Surrogate-model predictions for known or invented materials (not calculations).

Ti2NbMo3 (space group Cmmm) by ML-DFT-r2SCAN → real relative permittivity (n² − k²) at 633 nm -3.0